Estimates, from a fitted model

Columns: ML-estimated bulk modulus [GPa]; ML-estimated formation enthalpy [eV/atom]; ML-estimated highest phonon frequency [meV]
Na2CrS4: 21.4 -0.90 61.5
Sn0.26Hg0.74Se: 33.5 -0.27 26.1
Fe2Cu: 136 0.09 35.7
Mg0.997Al1.991Cr0.002Co0.01O4: 198 -3.41 96.6
Cs4SnBr6 (space group No. 167): 10.3 -1.73 17.0
SrGaF5 (space group No. 19): 49.8 -3.52 75.0
Ga6As: 55 -0.09 31.8
Gd2BaAl2O7: 155 -3.62 92.0